ML estimates for materials that may not exist (not calculations)

Formula	Space group	System	Theory	Remark	Result
a-Al0.6Ta0.4O1.9 deposited on GaSb	-	-	ML-r2SCAN with hybrid band edges	a learned potential made the glass; this method failed a lab check	ΔE_c (Al0.6Ta0.4O1.9 minus GaSb) 1.93 eV
a-Al0.8Sr0.2O1.02N0.25 deposited on GaAs	-	-	ML-r2SCAN with hybrid band edges	a learned potential made the glass; this method failed a lab check	ΔE_c (Al0.8Sr0.2O1.02N0.25 minus GaAs) 1.87 eV
La4Rh3 on 4H-SiC (0001)	-	-	ML-r2SCAN meta-GGA	-	interface energy 1.36 J m⁻²
ZrFeRhIn	F-43m	-	ML-HSE06 hybrid DFT	-	predicted electronic band gap 0.00 eV
C13H11BiNO	No. 2	-	ML-r2SCAN+rVV10	-	predicted electronic band gap 2.29 eV
β-In0.25Ga1.75O3/β-Al1.5Ga0.5O3 on β-Ga2O3(001)	-	-	an ML model of a dielectric-dependent hybrid + SOC	this method failed a lab check	valence band offset ΔE_v (positive if lower in β-Al1.5Ga0.5O3) 0.28 eV
Al2SSe2	No. 109	neutral vacant S site, S-rich	ML-r2SCAN+rVV10	-	defect formation enthalpy ΔH_f 3.38 eV
Bi6Na2Se9	No. 162	(0001) facet	ML-r2SCAN meta-GGA	-	surface energy σ 0.09 J m⁻²
La0.5Bi0.5InO3/LaLuO3 on KTaO3(001)	-	-	an ML model of a dielectric-dependent hybrid + SOC	this method failed a lab check	conduction band offset ΔE_c (positive if lower in La0.5Bi0.5InO3) 2.20 eV
Ni8Ge8Pt7Rh	P63mc	-	ML-r2SCAN meta-GGA	-	predicted electronic band gap 0.00 eV
plumbous oxide (PbO)	No. 225	Pb_i diffusion, ion charge: 2, path: the easiest	ML-r2SCAN+rVV10 on a learned potential's paths	-	E_m 0.22 eV
magnesium scandium selenide (MgSc2Se4)	No. 14	-	ML-HSE06 hybrid DFT	-	high-frequency dielectric constant 7.37
Cs2I6O18Ti	No. 148	at 300 K	ML-r2SCAN meta-GGA	-	phonon thermal conductivity of the isotopically pure crystal 1.08 W/m·K
LaBi2Sb2	Cmcm	neutral Bi vacancy, Bi-rich	ML-r2SCAN+rVV10	-	defect formation enthalpy ΔH_f 0.45 eV
LaOF	P4/nmm	P on O's site	ML-r2SCAN with HSE06 band edges	further charges may be stable	(0/-) defect level above the top of the valence band 3.00 eV
Al4Ba8Mo3O24Ru	No. 14	-	ML-r2SCAN meta-GGA	-	CBM effective mass 3.2 mₑ